H₇O₉P₃Rb₂ in P1̄, triclinic was studied in ML-DFT-HSE06, where its electronic permittivity equals 2.22. As₃Li₅Sb₂Sr₅ in Pnma, orthorhombic was studied in ML-r2SCAN and r2SCAN+rVV10, where its electronic permittivity equals 7.97. Cl₆IrSc in C2, monoclinic was studied in ML-r2SCAN and r2SCAN+rVV10, where its electronic permittivity equals 3.87. Within ML-DFT-r2SCAN, Cs2Bi6Se8S15 in Pna21 is found to have an electronic permittivity by r2SCAN of 8.2. EuSiF6 in R-3m was studied in ML-r2SCAN0, where its electronic permittivity equals 2.06. AlLaMgO₄ in I4mm, tetragonal was studied in ML-DFT-r2SCAN, where its electronic permittivity equals 3.98. Within ML-r2SCAN+U and HSE06, F₁₀Mn₂V₃ in C2/m, monoclinic is found to have an electronic permittivity of 2.38. Within ML-DFT-HSE06, Ba₃Br₁₄Cs₄SiZr₂ in R3̄m, rhombohedral is found to have an electronic permittivity of 3.78. Within ML-DFT-HSE06, BiC₂KO₆ in Pmn2₁, orthorhombic is found to have an electronic permittivity of 2.95. H₂OSeY₂ in P6₃/m, hexagonal was studied in ML-DFT-r2SCAN, where its electronic permittivity equals 5.92. Within ML-DFT-HSE06, GeH4FrN3 in Pnma is found to have an electronic permittivity of 3.19. AsClO₄Ru in Cmcm, orthorhombic was studied in ML-r2SCAN+U and HSE06, where its electronic permittivity equals 4.39. Within ML-r2SCAN+U and HSE06, Mg₆O₄₀P₁₀Sr₅Zn₄ in P1̄, triclinic is found to have an electronic permittivity of 2.74. Th2N2Te in P42/nmc was studied in ML-DFT-r2SCAN, where its electronic permittivity by r2SCAN equals 8.2. Within ML-DFT-r2SCAN, GeP₈SiSn₂Zn₄ in P4̄, tetragonal is found to have an electronic permittivity by r2SCAN of 10.2. Within ML-DFT-r2SCAN, O₁₄Sr₅W₃ in Cc, monoclinic is found to have an electronic permittivity of 4.22.